BaSrPtO4 in I4mm; ML-DFT-r2SCAN; universal anisotropy: 0.59
ZnPd7Ni2 in I4/mmm; ML-DFT-r2SCAN; universal anisotropy: 1.01
MAX-phase V2GaC; ML-DFT-r2SCAN; universal anisotropy: 0.080
La3Zn3GaPt2 in P-62m; ML-DFT-r2SCAN; universal anisotropy: 0.53
Y3PdGe2InSn2 in Amm2; ML-DFT-r2SCAN; universal anisotropy: 1.60
Ca2ZnIn3 in Cm; ML-DFT-r2SCAN; universal anisotropy: 0.282
Sc2Nb2InB8 in I-43m; ML-DFT-r2SCAN; universal anisotropy: 0.171
SrHfRh4 in F-43m; ML-DFT-r2SCAN; universal anisotropy: 0.35
Zn3In22SnRh12 in P6_3mc; ML-DFT-r2SCAN; universal anisotropy: 0.147
Ni13Zn9 in C2/m; ML-DFT-r2SCAN; universal anisotropy: 1.26
Mg4RhAg2 in R-3m; ML-DFT-r2SCAN; universal anisotropy: 0.30
Ca2ZnPd3 in Cm; ML-DFT-r2SCAN; universal anisotropy: 0.60
LiMg6Cu in I4/mmm; ML-DFT-r2SCAN; universal anisotropy: 6.7
Nb9Mo2 in C2/m; ML-DFT-r2SCAN; universal anisotropy: 2.9
C3H7BrSeN in P2_1; ML-r²SCAN+rVV10; universal anisotropy: 1.22
C8H5NO6 in C2/c; ML-DFT-r2SCAN; universal anisotropy: 5.0
Ca3CuGa3 in P42/n; ML-DFT-r2SCAN; universal anisotropy: 1.22
Ba3O4 in Pbam; ML-DFT-r2SCAN; universal anisotropy: 0.33
CaSr2Ag3Al3 in Amm2; ML-DFT-r2SCAN; universal anisotropy: 0.96
N2Pd4GaSn in R-3m; ML-DFT-r2SCAN; universal anisotropy: 1.83
NbNiP2 in P63/mmc; ML-DFT-r2SCAN; universal anisotropy: 0.34
CaZn5CoNi4 in P4/mmm; ML-DFT-r2SCAN; universal anisotropy: 1.49
Er3Pd20Al6 in Fm-3m; ML-DFT-r2SCAN; universal anisotropy: 0.139
TbMoO4H in P21/c; ML-DFT-r2SCAN; universal anisotropy: 0.34
YMg14Al in Amm2; ML-DFT-r2SCAN; universal anisotropy: 1.07
Sr6NiAs2 in P-62m; ML-DFT-r2SCAN; universal anisotropy: 0.251
NiH24C11N22Cl2O8 in P3_1; ML-r²SCAN+rVV10; universal anisotropy: 1.42
C3H5N3O4S in P-1; ML-r²SCAN+rVV10; universal anisotropy: 4.5
BrH in Cmcm; ML-r²SCAN+rVV10; universal anisotropy: 1.20
Mg3InTe4 in R-3m; ML-DFT-r2SCAN; universal anisotropy: 0.181
Ca3Mg2Au in P4/mmm; ML-DFT-r2SCAN; universal anisotropy: 2.20
InAg3S3 in R-3; ML-DFT-r2SCAN; universal anisotropy: 0.69